Estimates, from a fitted model

ML-estimated band gap E_g [electron-volts]:
EuHgSiS4, 2.47
H1.9F0.1, 12.81
ScSbO<sub>4</sub>, 4.30
Li2PCsO4, 7.03
Cs<sub>2</sub>IrBr<sub>6</sub>, 1.41
Mg<sub>2</sub>GeS<sub>4</sub> (Pnma), 3.17
GaP<sub>0.37</sub>Sb<sub>0.63</sub>, 1.14
KMo<sub>0.3</sub>Si<sub>2</sub>FeC<sub>5.7</sub>O<sub>5</sub>, 2.92